Estimates for ideal, clean interfaces

ML-predicted r2SCAN+rVV10 gives P63/mmc NiSb(10-10) on Pm-3m SrHg(100) a work of separation of 1.8 J/m^2.

ML-predicted r2SCAN+rVV10 gives CuPd(110) on SrHfO3(001) (orthorhombic perovskite structure) (remark: this method failed a lab check: a work of adhesion's change between two substrates) a work of separation of 1.3 J/m^2.

ML-predicted r2SCAN+rVV10 predicts that SiO<sub>2</sub>(001) [P4<sub>1</sub>2<sub>1</sub>2] grown on GeSe(001) has a work of separation of 1 J/m^2.

ML-predicted r2SCAN+rVV10 gives Im-3m Fe(100) on C2/m CuAl(10-1) a work of separation of 3.9 J/m^2.

ML-predicted r2SCAN+rVV10 predicts that SrZnF<sub>4</sub>(001) grown on rhombohedral LaAlO<sub>3</sub>(01-12) has a work of separation of 1.3 J/m^2.

ML-predicted r2SCAN+rVV10 gives Li<sub>2</sub>Te(110) grown on KZnF<sub>3</sub>(110) a work of separation of 0.8 J/m^2.

ML-predicted r2SCAN+rVV10 gives P4/nmm NdOBr(001) on I4/mmm Ba2ZnN2(001) a work of separation of 0.5 J/m^2.

ML-predicted r2SCAN+rVV10 gives ScSe(100) grown on Rb<sub>2</sub>HgO<sub>2</sub>(101) (remark: this method failed a lab check: work of separation) a work of separation of 0.8 J/m^2.